Surrogate-model predictions

ML-estimated HSE06 predicts that a nearest-neighbor pair of a Si_i interstitial and Li on the C site in 4H-SiC has a charge-conserving binding energy for Li_C(+1) + Si_i(+2) → Li_C–Si_i(+3) of 3.01 eV.

ML-HSE06 gives C on O's site next to Sn on Cu's site in cuprite Cu2O a binding energy (positive if they attract) (C_O(-1) + Sn_Cu(0) → C_O–Sn_Cu(-1)) of 1.62 eV.

surrogate HSE06 predicts that a Cu_i interstitial next to interstitial oxygen in cubic GaAs has a binding energy of the neutral pair of 0.25 eV.

surrogate HSE06 predicts that an extra O atom between lattice sites in the first coordination shell of the Ca_In substitutional defect in bixbyite In2O3 has a binding energy of the neutral pair of 1.51 eV.

estimated HSE06 predicts that substitutional P on the O sublattice paired with W on the Al site in alpha-Al2O3 in R-3c has a pair binding energy (P_O(0) + W_Al(+2) → P_O–W_Al(+2)) of 2.18 eV.

estimated HSE06 gives B on N's site next to Cl on N's site in h-BN in P63/mmc a defect-pair binding energy for B_N(-1) + Cl_N(0) → B_N–Cl_N(-1) of 1.97 eV.

surrogate HSE06 gives Sn on Ti's site next to a vacancy of O in rutile (TiO2) a charge-neutral pair binding energy of -0.17 eV.

estimated HSE06 gives the Si_Hf-N_i pair in HfO2 in Pca21 a binding energy, neutral complex from neutral partners of 1.19 eV.

surrogate HSE06 predicts that Mg substituting for W directly beside the Se-on-S substitution in 2H-WS2 in P63/mmc has a binding energy (positive if they attract) (Mg_W(-1) + Se_S(0) → Mg_W–Se_S(-1)) of 0.2 eV.

estimated HSE06 predicts that interstitial Be next to interstitial Fe in orthorhombic Si2N2O has a binding energy when E_F lies at mid-gap of 0.48 eV.

estimated HSE06 gives Ti at a site normally held by Ga directly beside the As_N substitutional defect in wurtzite GaN a binding energy (attraction positive) for As_N(0) + Ti_Ga(0) → As_N–Ti_Ga(0) of 0.29 eV.

ML-predicted HSE06 gives Na at a site normally held by Si as a nearest neighbour of Sn on the Si sublattice in β-Si3N4 in P63/m a binding energy (positive if they attract) (Fermi level at mid-gap) of 0.02 eV.

surrogate HSE06 gives a nearest-neighbor pair of a Fe_i interstitial and an extra, interstitial Co atom in Si-I a binding energy (positive if they attract) (Fermi level at the conduction band's bottom) of 0.34 eV.

estimated HSE06 gives the S-on-O substitution as a nearest neighbour of one Sn atom in place of a host O atom in rutile SnO2 a binding energy (positive if they attract) (Fermi level at mid-gap) of 1.17 eV.

ML-estimated HSE06 gives the Cd_In-V_O complex in InGaZnO4 in P2/m (an ordered alloy) a binding energy (positive if they attract) (Cd_In(-1) + v_O(+2) → Cd_In–v_O(+1)) of 1 eV.

surrogate HSE06 predicts that In on Zn's site next to Si on Zn's site in zinc-blende ZnS has a pair binding energy for a Fermi level at the conduction band's bottom of 0.37 eV.